Estimates from a network trained on simulations for real and hypothetical materials:

Ta<sub>4</sub>RuRh<sub>5</sub> [P-1]
functional: ML-r2SCAN
ρλ: 16.1 ×10⁻¹⁶ Ω m²